Machine-learning estimates, not calculations

- wurtzite GaN, interstitial Cu next to interstitial Na: ML-estimated HSE06 binding energy (positive if they attract) (between neutral defects) 1.01 eV
- GaAs [F-43m], Al in interstitial configuration in charge state 0, zinc-blende: estimated r2SCAN kinetic barrier to long-range diffusion 1.28 eV
- monoclinic HfO2 [P21/c], S at a site normally held by O immediately neighbouring the C interstitial: ML-predicted HSE06 (remark: shallow levels aren't counted) depth of the 0/-2 level below the CBM 1.92 eV
- 4H-SiC, one Ag atom in place of a host C atom adjacent to the Au_C substitutional defect: surrogate HSE06 (remark: shallow levels aren't counted) ε(-1/-2) referenced to the valence band edge 1.92 eV